Predictions of a model fitted to DFT for materials that may not exist (not first-principles results):

an ML model of a learned potential predicts that melt-quenched amorphous Si29Mg7.7O58.2N5.1 has a ρ of 2.41 g/cc.

an ML model of a learned potential predicts that amorphous Sb66Mg34 oxide has a ρ of 4.23 g/cc.

an ML model of a learned potential predicts that amorphous Ge19Ga12Si9Se60 has a ρ of 4.21 g/cc.

an ML model of a learned potential gives melt-quenched amorphous Si34.9Sr2.6O42.5N20 a ρ of 2.70 g/cc.

an ML model of a learned potential predicts that melt-quenched amorphous germanium-antimony-selenium (25 at.% Ge, 13 at.% Sb and 62 at.% Se) has a ρ of 4.48 g/cc.

an ML model of a learned potential gives amorphous Al45Y35Ce20 oxynitride with 7% N a ρ of 4.08 g/cc.

an ML model of a learned potential gives melt-quenched amorphous gallium-arsenic-tellurium (32 at.% Ga, 14 at.% As and 54 at.% Te) a ρ of 5.11 g/cc.

an ML model of a learned potential predicts that melt-quenched amorphous Si25.3Sr16.2O42.2N16.4 has a ρ of 3.46 g/cc.

an ML model of a learned potential predicts that melt-quenched amorphous germanium-arsenic-selenium (5 at.% Ge, 8 at.% As and 87 at.% Se) has a ρ of 4.08 g/cc.

an ML model of a learned potential gives amorphous Y42Sb36Al22 oxide a ρ of 4.61 g/cc.

an ML model of a learned potential predicts that melt-quenched amorphous gallium-arsenic-tellurium-selenium (17 at.% Ga, 18 at.% As, 47 at.% Te and 18 at.% Se) has a ρ of 5.14 g/cc.

an ML model of a learned potential predicts that melt-quenched amorphous germanium-antimony-tellurium-selenium (11 at.% Ge, 11 at.% Sb, 67 at.% Te and 11 at.% Se) has a ρ of 5.52 g/cc.